Approximate values: calculated results with some random noise added.

For the free energy of segregation to grain boundaries for the Tl impurity in Co at T = 700 K, the approximate r²SCAN value is about -1.06 eV.
The approximate r²SCAN prediction for the free energy of segregation to grain boundaries of the P impurity in Au at T = 450 K is -0.6 eV.
Entry for Te in Mo at 500 K: approximate r²SCAN free energy of segregation to grain boundaries = -1.20 eV.
The approximate r²SCAN free energy of segregation to grain boundaries for the H impurity in Ir at T = 550 K is about -0.49 eV.
